Estimates for ideal, clean interfaces

{"formula": "tantalum hemicarbide (01-11)/germanium(100) interface", "xc": "surrogate r2SCAN+rVV10", "remark": "this method failed a lab check: work of separation", "work of interfacial separation [J/m²]": 2.38}